ML estimates for known or invented materials (not simulated directly).

triclinic CoMn₂O₅ (space group P1̄) | ML-r2SCAN+U | effective mass of holes 3.1 m0
amorphous ZrO₂/crystalline Ni₃TaC₄ interface | ML-DFT (r2SCAN) (remark: a learned potential made the glass) | work per unit area to separate the interface without relaxation 1.9 J/m2
Se2FI (space group C2/m) | ML-r2SCAN+rVV10 | direction-averaged phonon thermal conductivity of the isotopically pure crystal at 300 K from the Boltzmann transport equation with r2SCAN 1.3 W/mK
4H-SiC(0001)–Hf₃Rh₅ interface | ML-DFT (r2SCAN) | interface energy 1.6 J/m2